Machine-learning estimates, not calculations

When an orthorhombic Ni3B(010)/orthorhombic ZnSiN2(100) junction is calculated with estimated r2SCAN+rVV10 (remark: this method failed a lab check: work of separation), the work of separation is 2.82 J/m^2.
We ran estimated r2SCAN+rVV10 on a W(110) (Im-3m)/orthorhombic PtGe(101) junction and found that its work of separation is 3.94 J/m^2.
When an orthorhombic WTe2(001)/trigonal SrMg2N2(0001) junction is calculated with estimated r2SCAN+rVV10 (remark: this method failed a lab check: work of separation), the work of separation is 0.63 J/m^2.
We ran estimated r2SCAN+rVV10 on a cubic ScPt(110)/orthorhombic CaZrO3(001) junction (remark: this method failed a lab check: work of separation) and found that its work of separation is 1.96 J/m^2.
When a cubic ZnSe2(100)/cubic BaF2(110) junction is calculated with estimated r2SCAN+rVV10, the work of separation is 0.29 J/m^2.
When a hexagonal PdTe(10-10)/cubic Lu2Ti2O7(110) junction is calculated with estimated r2SCAN+rVV10 (remark: this method failed a lab check: work of separation), the work of separation is 0.33 J/m^2.
We ran estimated r2SCAN+rVV10 on Cmcm BaPd(111) on P6/mmm YB2(10-11) and found that its work of separation is 1.64 J/m^2.
When Fd-3m NdPt2(111) on Cmc21 Al4CO4(010) is calculated with estimated r2SCAN+rVV10 (remark: this method failed a lab check: work of separation), the work of separation is 1.8 J/m^2.
We ran estimated r2SCAN+rVV10 on a cubic TbAs(100)/hexagonal Mg(0001) junction and found that its work of separation is 1.11 J/m^2.
We ran estimated r2SCAN+rVV10 on Pbcn Mo2C(101) on P63/mmc Ti2GaN(0001) and found that its work of separation is 4.88 J/m^2.
We ran estimated r2SCAN+rVV10 on Ag(111) bonded to NaCl(110) (rock salt structure) (remark: this method failed a lab check: a work of adhesion's change between two substrates) and found that its work of separation is 0.47 J/m^2.
We ran estimated r2SCAN+rVV10 on a hexagonal TiB2(10-12)/cubic AgCl(100) junction (remark: this method failed a lab check: work of separation) and found that its work of separation is 2.37 J/m^2.